Estimates from a network trained on simulations for known or invented materials (not calculations)

ML-HSE06+SOC run on In₀.₂₅Ga₀.₇₅As₀.₇₅Sb₀.₂₅/In₀.₈₇₅Ga₀.₁₂₅As₀.₅P₀.₅ heterostructure, coherently strained to (001)-oriented InP (remark: this method failed a lab check) finished: CBO (second layer relative to the first layer) = -0.07 eV
ML-r2SCAN+rVV10 run on orthorhombic SrY₂O₄(001) covered by cubic AlP(110) (remark: this method failed a lab check) finished: work per unit area to separate the interface into two free surfaces = 1.33 J/m2
ML-DFT-r2SCAN run on Ca16AlZn4Rh3 in C2/c, (310) surface finished: surface energy σ = 0.64 J/m2
ML-r2SCAN and r2SCAN+rVV10 run on SnN₂O₄ in P6₃ finished: ε_s = 12.6
an ML model of a dielectric-dependent hybrid+SOC run on β-Al₀.₂₅In₀.₂₅Ga₁.₅O₃/β-(Al₀.₆₂₅Ga₀.₃₇₅)₂O₃ heterostructure, coherently strained to (−201)-oriented β-Al₀.₅Ga₁.₅O₃ (remark: this method failed a lab check) finished: CBO (second layer relative to the first layer) = 0.97 eV
ML-DFT-HSE06 run on CsFeMgSnO₄ in R3 finished: enthalpy of formation = -1.80 eV atom⁻¹
ML-DFT-r2SCAN run on crystalline MoAlN₂ on an a-HfO₂ substrate, with 4.5 interfacial O atoms per nm² (remark: a learned potential made the glass; this method failed a lab check) finished: eWF = 4.69 eV
ML-r2SCAN+rVV10 run on HfO(C₂O₄) in Pc finished: bulk modulus = 59 GPa
ML-r2SCAN with hybrid band edges run on amorphous MgSiO3 on GaN (remark: a learned potential made the glass; this method failed a lab check) finished: CBO (insulator relative to the semiconductor) = 3.03 eV
ML-DFT-r2SCAN run on amorphous SiSrLaMgOx (Si:Sr:La:Mg = 50:29:11:10) (remark: a learned potential made the glass) finished: energy of formation per atom = -3.18 eV atom⁻¹
ML-DFT-r2SCAN run on Sc₃GaRh₁₂O₂₄ in P1 finished: high-frequency dielectric constant ε_∞ (r2SCAN) = 8.4
ML-r2SCAN with HSE06's shift run on amorphous Pb–P–Se (25 at.% Pb, 23 at.% P and 52 at.% Se) (remark: a learned potential made the glass; this method failed a lab check) finished: predicted Tauc optical gap = 1.42 eV